crystal, functional, result
R-3m BaTiF6(11-20)/I4/m Ga2Te5(100), ML-r2SCAN+rVV10 with HSE06 band edges, valence band discontinuity ΔEv (positive if higher in BaTiF6) -4.81 eV
Fm-3m Cs2PtCl6(110)/R-3m MgAl2Se4(0001), ML-r2SCAN+rVV10 with HSE06 band edges, valence band discontinuity ΔEv (positive if higher in Cs2PtCl6) -2.37 eV
Cmcm CsCuO(010)/Fd-3m Ge(110), ML-r2SCAN+rVV10 with HSE06 band edges, valence band discontinuity ΔEv (positive if higher in CsCuO) -0.59 eV
Fd-3m C(100) on P-1 CaGe2O5(10-1), ML-r2SCAN+rVV10 with HSE06 band edges, valence band discontinuity ΔEv (positive if higher in C) 1.91 eV
Pnma CaTiO3(100)/P63/mmc WSe2(0001), ML-r2SCAN+rVV10 with HSE06 band edges, valence band discontinuity ΔEv (positive if higher in CaTiO3) -2.46 eV
Pm-3m BaSnO3(100)/I41/a BaAu2O4(110), ML-r2SCAN+rVV10 with HSE06 band edges, valence band discontinuity ΔEv (positive if higher in BaSnO3) -0.78 eV
R-3m GeSb2Te4(0001)/Pm-3m BaSnO3(100), ML-r2SCAN+rVV10 with HSE06 band edges, valence band discontinuity ΔEv (positive if higher in GeSb2Te4) 1.70 eV
Fd-3m C(100) on F-43m GaAs(110), ML-r2SCAN+rVV10 with HSE06 band edges, valence band discontinuity ΔEv (positive if higher in C) -0.17 eV